Machine-learning estimates, not calculations

Task: estimate the surrogate r²SCAN+rVV10 result for an Y2BiO2 (101)/InS (010) stack (remark: this method failed a lab check: work of separation).
Answer: W_sep 1.51 J/m2

Task: estimate the surrogate r²SCAN+rVV10 result for a HfB2 (10-11)/Te2SO7 (010) stack (remark: this method failed a lab check: work of separation).
Answer: W_sep 0.85 J/m2

Q: What does surrogate r²SCAN+rVV10 give for a NiSi3P4 (100)/KI (100) stack?
A: The W_sep is 0.32 J/m2.

Q: What does surrogate r²SCAN+rVV10 give for R-3m Pt3Te4(0001) on R-3m RbHoSe2(11-20) (remark: this method failed a lab check: work of separation)?
A: The W_sep is 0.46 J/m2.

Q: What does surrogate r²SCAN+rVV10 give for Pb (111)/fluorite-structured CeO2 (111) (remark: this method failed a lab check: a work of adhesion's change between two substrates)?
A: The W_sep is 0.69 J/m2.

Q: What does surrogate r²SCAN+rVV10 give for a CoSn (0001)/PbTe (111) stack (remark: this method failed a lab check: work of separation)?
A: The W_sep is 1.66 J/m2.

Task: estimate the surrogate r²SCAN+rVV10 result for a TiGa3 (001)/TaN (10-10) [P-62m] stack.
Answer: W_sep 3.83 J/m2

Task: estimate the surrogate r²SCAN+rVV10 result for a NiAl (111)/ScTe (10-13) stack.
Answer: W_sep 2.69 J/m2

Q: What does surrogate r²SCAN+rVV10 give for an Au (100)/MgSc2S4 (100) stack (remark: this method failed a lab check: work of separation)?
A: The W_sep is 0.91 J/m2.

Task: estimate the surrogate r²SCAN+rVV10 result for a V3B2 (201)/Ta3AlC2 (0001) stack.
Answer: W_sep 5.59 J/m2

Task: estimate the surrogate r²SCAN+rVV10 result for a Ti (10-11)/Ca4As2O (101) stack (remark: this method failed a lab check: work of separation).
Answer: W_sep 1.76 J/m2

Q: What does surrogate r²SCAN+rVV10 give for a CuAu (101)/Ti2GaN (0001) stack?
A: The W_sep is 4.12 J/m2.